Surrogate-model predictions for possibly hypothetical materials (not simulated directly)

ML-r2SCAN predicts that GaSnIrZr (I-4m2) has a real relative permittivity (n² − k²) at 633 nm of 6.3.
ML-r2SCAN gives In4PdIr (I4/mcm) a real relative permittivity (n² − k²) at 633 nm of -4.7.
ML-r2SCAN predicts that NiFe5Mg2Hf6N2 (Fm-3m) has a real relative permittivity (n² − k²) at 633 nm of 1.5.
ML-r2SCAN predicts that In2AgCu (Imm2) has a real relative permittivity (n² − k²) at 633 nm of -22.8.
ML-r2SCAN gives Ru2Co3Ga6Al (Cmcm) a real relative permittivity (n² − k²) at 633 nm of 2.4.
ML-r2SCAN predicts that Nb5Y7 (Cmmm) has a real relative permittivity (n² − k²) at 633 nm of -3.0.
ML-r2SCAN gives NbHfC4 (P6/mmm) a real relative permittivity (n² − k²) at 633 nm of -5.6.
ML-r2SCAN predicts that Tl2Fe4Ti5 (Cmmm) has a real relative permittivity (n² − k²) at 633 nm of 3.6.
ML-r2SCAN gives ordered Ta0.5Nb0.5Se5 (P4/mmm) a real relative permittivity (n² − k²) at 633 nm of 5.6.
ML-r2SCAN+rVV10 predicts that Eu2PBr2 (P-3m1) has a real relative permittivity (n² − k²) at 633 nm of 5.1.
ML-r2SCAN gives Ga8Au2Pd (C2/m) a real relative permittivity (n² − k²) at 633 nm of -22.2.
ML-r2SCAN gives AuAs2 (Pnnm) a real relative permittivity (n² − k²) at 633 nm of 5.3.